Predictions of a model fitted to DFT for real and hypothetical materials (not calculations).

At the ML-r2SCAN+U level, Yb2NiRuO6 in C2/m shows a vibrational free energy (298 K) of 29 meV/atom.